Properties predicted by machine learning for possibly hypothetical materials

[ML-r2SCAN+rVV10] CeRbS2 [R-3m, rhombohedral]: vibrational free energy F_vib at T = 298 K = -34 meV/atom
[ML-r2SCAN+U] GeMg4O6V [P-3m1, trigonal]: vibrational free energy F_vib at T = 298 K = 47 meV/atom
[ML-r2SCAN+U+rVV10] H7N2NbO5P [P2_1, monoclinic]: vibrational free energy F_vib at T = 298 K = 176 meV/atom
[ML-r²SCAN] HfMoPbTa [C2/m, monoclinic]: vibrational free energy F_vib at T = 298 K = -44 meV/atom
[ML-r²SCAN] Al8As7N [F-43m, cubic]: vibrational free energy F_vib at T = 298 K = 12 meV/atom
[ML-r2SCAN+U] BCrO6Te [P4_2nm, tetragonal]: vibrational free energy F_vib at T = 298 K = 80 meV/atom
[ML-r²SCAN] Ta4FeP [P4/mcc]: vibrational free energy F_vib at T = 298 K = -18 meV/atom
[ML-r2SCAN+rVV10] Ba2BeNSb [P2_1/m, monoclinic]: vibrational free energy F_vib at T = 298 K = -16 meV/atom
[ML-r²SCAN] AlBaO6SrTa [C2/c, monoclinic]: vibrational free energy F_vib at T = 298 K = 34 meV/atom
[ML-r²SCAN] AsBiHgSe5 [P-1, triclinic]: vibrational free energy F_vib at T = 298 K = -59 meV/atom
[ML-r²SCAN] BaCoPO4 [I-4]: vibrational free energy F_vib at T = 298 K = 39 meV/atom
[ML-r2SCAN+rVV10] ordered Sn0.5Ge0.5S2 [P-42c, tetragonal]: vibrational free energy F_vib at T = 298 K = -9 meV/atom
[ML-r²SCAN] Li5BS4 [Pmmn]: vibrational free energy F_vib at T = 298 K = 29 meV/atom
[ML-r2SCAN+rVV10] Li3NbSb2Te2 [P2_1/m, monoclinic]: vibrational free energy F_vib at T = 298 K = -26 meV/atom
[ML-r²SCAN] lithium metasilicate (Li2SiO3) [C2/m, monoclinic]: vibrational free energy F_vib at T = 298 K = 79 meV/atom
[ML-r²SCAN] Ca10O24P6Te [P-3, trigonal]: vibrational free energy F_vib at T = 298 K = 53 meV/atom
[ML-r²SCAN] Dy2Fe3Ge2Si [P-3m1, trigonal]: vibrational free energy F_vib at T = 298 K = -17 meV/atom
[ML-r²SCAN] B2K3O12Ta3 [P31m, trigonal]: vibrational free energy F_vib at T = 298 K = 45 meV/atom
[ML-r²SCAN] As4Mn6Sr [P-6m2, hexagonal]: vibrational free energy F_vib at T = 298 K = -24 meV/atom
[ML-r²SCAN] FeRu3 [P6_3/mmc, hexagonal]: vibrational free energy F_vib at T = 298 K = -8 meV/atom
[ML-r²SCAN] Ba4Mg2Sc2O9 [Fmmm]: vibrational free energy F_vib at T = 298 K = 17 meV/atom
[ML-r2SCAN+rVV10] Ba3MoO6 [R-3, rhombohedral]: vibrational free energy F_vib at T = 298 K = 10 meV/atom
[ML-r2SCAN+U] MnO6Sr2Zr [R3, rhombohedral]: vibrational free energy F_vib at T = 298 K = 30 meV/atom
[ML-r²SCAN] CaCuS3Y [Pnma, orthorhombic]: vibrational free energy F_vib at T = 298 K = -11 meV/atom
[ML-r2SCAN+U] CoO8Sc2Ti [Cmmm, orthorhombic]: vibrational free energy F_vib at T = 298 K = 45 meV/atom
[ML-r²SCAN] CoN2OSr3 [P4/mmm, tetragonal]: vibrational free energy F_vib at T = 298 K = 3 meV/atom
[ML-r²SCAN] AlLiNa2P2 [Ibam, orthorhombic]: vibrational free energy F_vib at T = 298 K = 6 meV/atom
[ML-r2SCAN+U+rVV10] O8PdSn3 [R-3m, rhombohedral]: vibrational free energy F_vib at T = 298 K = 50 meV/atom
[ML-r2SCAN+rVV10] InSe3Si [P-31m, trigonal]: vibrational free energy F_vib at T = 298 K = -24 meV/atom
[ML-r²SCAN] Cu15Mo8NaO32 [C2, monoclinic]: vibrational free energy F_vib at T = 298 K = 20 meV/atom
[ML-r²SCAN] AsBaFSr [P4/nmm, tetragonal]: vibrational free energy F_vib at T = 298 K = -43 meV/atom
[ML-r²SCAN] MgO4Rh2 [Fd-3m, cubic]: vibrational free energy F_vib at T = 298 K = 56 meV/atom